Pd3ZnFe4 [Pmmm], neutral iron vacancy, iron chemical potential at its upper limit
functional: ML-DFT (r2SCAN)
defect formation enthalpy ΔHf: 1.11 eV

Cs3AlSn2O7 [C2/c], at 300 K
functional: ML-DFT (r2SCAN)
lattice thermal conductivity κ_pure of isotopically pure material: 1.03 W/m-K

ZnNiCa2 [R3m], neutral nickel vacancy, nickel chemical potential at its upper limit
functional: ML-DFT (r2SCAN)
defect formation enthalpy ΔHf: 0.50 eV

Rh2Ge/AlGaN2(10-10) metal-semiconductor junction
functional: ML-r2SCAN with HSE06 band edges
remark: this method failed a lab check
n-type barrier height: 2.13 eV